Machine-learning estimates, not calculations

formula & theory & remark & work of separation [J/m²] \\
\hline
WB2(10-12) deposited on CaCrO4(110) & ML-predicted r²SCAN+rVV10 & this method failed a lab check: work of separation & 1.46 \\
WC(10-10) deposited on Cu3Sn(001) & ML-predicted r²SCAN+rVV10 & - & 2.25 \\
P-3m1 Ta2C(0001) on Im-3m W(100) & ML-predicted r²SCAN+rVV10 & - & 5.7 \\
Pm-3m FeRh(110) on P42/mnm MgF2(110) & ML-predicted r²SCAN+rVV10 & this method failed a lab check: work of separation & 0.73 \\
CoAl(110)/wolframite-structured MgWO4(010) & ML-predicted r²SCAN+rVV10 & this method failed a lab check: a work of adhesion's change between two substrates & 0.83 \\
Fm-3m Ag(100) on P-3m1 Ba5Ta4O15(0001) & ML-predicted r²SCAN+rVV10 & this method failed a lab check: work of separation & 0.53 \\
MoB(001) deposited on CsH(110) & ML-predicted r²SCAN+rVV10 & this method failed a lab check: work of separation & 0.85 \\
Pb(111)/Al-terminated 211 MAX-structured V2AlC(0001) & ML-predicted r²SCAN+rVV10 & this method has passed no lab check, and failed one on pairs that react & 1.39 \\